Machine-learning estimates (not simulated directly)

ML-r²SCAN+rVV10 gives SrDyAuTe3 in Pnma a valence-band hole effective mass of 0.5 m_0.
ML-r²SCAN with HSE06 band edges gives Ce(Lu) in LuBiO3 in Pnma (under the most favorable growth conditions for the defect) (remark: further charges may be stable) a defect formation energy with EF halfway between the VBM and CBM of 0.5 eV.
ML-r²SCAN+rVV10 gives Ga(010) on NbC(001) (rock salt structure) (remark: this method failed a lab check) an interfacial work of separation of 1.6 J m⁻².
ML-r²SCAN+rVV10 gives the Cd (0001)–O-terminated PtCoO2 (0001) interface (remark: this method failed a lab check) an interfacial work of separation of 2.2 J m⁻².
ML-HSE06 with spin-orbit coupling where it matters, over all directions predicts that Li2Al4TePbO12 in Pnn2 (carriers: both) has an electron effective mass of 0.5 m_0.
ML-r²SCAN+rVV10 gives In3Ga9O17(0001) surface in P63/mmc a surface energy σ of 0.8 J m⁻².
ML-DFT-r2SCAN gives La4PdIn(100) surface in F-43m a surface energy σ of 0.9 J m⁻².
ML-DFT-HSE06 gives O(i) in AuGaO2 in P42/mmc (remark: further charges may be stable) a (+1/0) CTL above the VBM of 0.2 eV.
ML-r²SCAN+rVV10 predicts that amorphous Al61Si39 oxynitride with 20% N (remark: a learned potential made the glass) has a Young modulus of 145 GPa.
ML-DFT-r2SCAN predicts that C4H12O6P2 in P-1 (at T = 300 K) has an isotope-pure lattice thermal conductivity (LTC) of 2.0 W/mK.
ML-r²SCAN with HSE06 band edges predicts that Pt(i) in PtGeO4 in I41/a (remark: further charges may be stable) has a (+1/0) CTL above the VBM of 2.2 eV.
ML-DFT-r2SCAN predicts that InGa14SnO24(010) surface in P1 has a VBM depth below vacuum of 5.0 eV.
ML-DFT-r2SCAN gives Ga7C3N3 in R3c a direction-averaged coefficient of linear thermal expansion (CLTE) at 300 K of 5 ×10⁻⁶ K⁻¹.
ML-DFT-HSE06 gives amorphous Si51Ta47Sc2 oxide (remark: a learned potential made the glass) an estimated E_gap (incl. tail states) of 5.1 eV.
ML-DFT-HSE06 gives amorphous La59Si34Ta7 oxynitride with 39% N (remark: a learned potential made the glass) an estimated E_gap (incl. tail states) of 3.8 eV.
an ML model of the study of adsorption in HSE06+D4 (starting from r²SCAN's structures) gives ferric oxide(0001) surface in P63/mmc an oxygen adsorption energy E_ads at the HSE06-D4 level of 3.1 eV.
ML-r²SCAN+rVV10 predicts that Ba3Li6Ge3Se4S8 in P-1 has a valence-band hole effective mass of 1.6 m_0.
ML-r²SCAN+rVV10 gives CsKLi2Cl4 in C2/c (remark: without LO-TO splitting) a highest Γ-point phonon frequency of 407 cm-1.
ML-r²SCAN+U gives Sc2Ta2TiIn3F18 in C2 (remark: without LO-TO splitting) a highest Γ-point phonon frequency of 609 cm-1.
ML-DFT-r2SCAN gives TiRuO4 in Cmmm (remark: without LO-TO splitting) a highest Γ-point phonon frequency of 772 cm-1.
ML-DFT-r2SCAN predicts that neutral V(Cr) in Mn3Cr4GeN4O4 in P4/nmm (μ_Cr at the Cr-rich limit) has a formation energy of 2.3 eV.
ML-r²SCAN+rVV10 gives In3AsTe2S(100) surface in Pmn21 a surface energy σ of 0.5 J m⁻².
ML-r²SCAN+rVV10 predicts that C10H6O2S2 in P21/c has an electron effective mass of 4 m_0.
ML-r²SCAN+rVV10 predicts that P4/nmm BaHfN2(001) on Fdd2 Sr3P4(110) (remark: this method failed a lab check) has an interfacial work of separation of 0.6 J m⁻².